However they are worded, all statements below give machine-learned estimates of the named method's results, not calculations or measurements. Some random noise has been added.

The ML-estimated r2SCAN value of the interfacial work of separation (both surfaces relaxed, impurity retained by the one that binds it more strongly) for the Al(111)/β-silicon nitride-type Si3N4(10-10) stack with 0.71 ML of F between the layers (remark: not checked against measurements) is 2.6 J/m2.
Evaluating the work of separation for the Cd(0001)/baddeleyite-type ZrO2(111) stack with 12.1 B atoms per square nanometre between the layers (remark: not checked against measurements) with ML-estimated r2SCAN gives 0.5 J/m2.
For the relaxed separation work (lower of the values for leaving the impurity on the film or on the substrate) of Tl(0001) deposited over Al at 12.4 atoms per nm² on TaN-ended ε-TaN-type TaN(11-21) (remark: not checked against measurements), ML-estimated r2SCAN yields 1.02 J/m2.
We report the ML-estimated r2SCAN+rVV10 relaxed interfacial work of separation for a film of Nb(110) on NbO(110) (niobium monoxide structure) with a sheet density of 3.0e14 C atoms per cm² at the interface (remark: this method has passed no lab check, and failed one on pairs that react) as 3.45 J/m2.
When the Nb(110)/A-type sesquioxide-type La2O3(0001) interface with 0.50 ML of N (remark: not checked against measurements) is treated with ML-estimated r2SCAN, the relaxed separation energy per unit area is 1.26 J/m².
The ML-estimated r2SCAN+rVV10 value of the impurity-modified work of separation for In(101) on corundum-type Al2O3(0001) with 6.4e14 S atoms per square centimetre trapped beneath the film (remark: this method failed a lab check: a work of adhesion's change between two substrates) is 1.41 J/m².
Method: ML-estimated r2SCAN+rVV10; property: relaxed adhesion energy (work per area to split the interface, minimized over which surface keeps the impurity); structure: the Pd(001)/RuO2(110) (rutile structure) interface after the addition of H at a coverage of 0.85 ML (remark: this method has passed no lab check, and failed one on pairs that react); value: 1.5 J/m2.
Note that the ML-estimated r2SCAN work of separation for a film of Bi(0001) on MoSi2(101) (molybdenum disilicide structure) with S at a coverage of 0.50 ML at the interface (remark: not checked against measurements) is 0.2 J/m².
Question: For WO3(010) (monoclinic tungsten trioxide structure) coated with Cu(111), with H impurities at 2.7e14 cm⁻² at the boundary (remark: this method failed a lab check: a work of adhesion's change between two substrates), what is the interfacial work of separation in ML-estimated r2SCAN+rVV10? Answer: about 0.8 J/m².
If you need the relaxed separation work (lower of the values for leaving the impurity on the film or on the substrate) for Co(0001) deposited over a sheet density of 8.1e14 Cr atoms per cm² on WSi2(001) (molybdenum disilicide structure) (remark: not checked against measurements), ML-estimated r2SCAN gives 4.7 J/m².
Property: relaxed separation work (lower of the values for leaving the impurity on the film or on the substrate); system: Co(0001)/SrO-ended cubic perovskite-type SrTiO3(001) with 4.0 Cl atoms per square nanometre between film and substrate (remark: this method failed a lab check: a work of adhesion's change between two substrates); ML-estimated r2SCAN+rVV10 value: about 0.6 J/m².
The entry for a film of Cd(0001) on V-ended SrVO3(001) (cubic perovskite structure) with H at a dose of 1.1e15 cm^-2 at the interface (remark: not checked against measurements) records the ML-estimated r2SCAN interfacial work of separation as 0.0 J/m2.
Here the relaxed work of separation (cost per unit area of detaching the film, with the impurity on the more favourable face) for the Pb(111)/B-ended aluminium diboride-type ZrB2(0001) junction incorporating 3.8e14 B atoms per square centimetre (remark: this method has passed no lab check, and failed one on pairs that react) is given by ML-estimated r2SCAN+rVV10 as 1.0 J/m2.
ML-estimated r2SCAN relaxed work of adhesion for a layer of RuAl(110) on a substrate of rock salt-type TiC(001) with 1/3 ML of N sandwiched between them (remark: not checked against measurements): about 2.77 J/m².
At the ML-estimated r2SCAN level, the work of adhesion (energy per area to part the interface into relaxed surfaces, leaving the impurity where the energy is lower) for the Ni(001)/ZrO2(100) (polar orthorhombic hafnia structure) boundary decorated with Cr at a coverage of 3/4 ML (remark: not checked against measurements) is 2.7 J/m2.
The ML-estimated r2SCAN impurity-modified work of separation for Cu(111) on cuprite-type Cu2O(111) with S at a coverage of 0.69 ML between them (remark: not checked against measurements) is 0.5 J/m2.
The ML-estimated r2SCAN+rVV10 value of the relaxed work of separation (cost per unit area of detaching the film, with the impurity on the more favourable face) for the TiAl(101)/MnP-type NiGe(111) interface with 11.4 atoms/nm² of C (remark: this method has passed no lab check, and failed one on pairs that react) is 1.7 J/m².
Using ML-estimated r2SCAN, we find that the work of separation (relaxed, with the impurity staying on whichever surface gives the lower energy) for Ba(110) in contact with Ta2C(01-11) (anti-CdI2 structure) across an interface containing Al impurities at 7.9e14 cm⁻² (remark: not checked against measurements) is about 1.93 J/m².
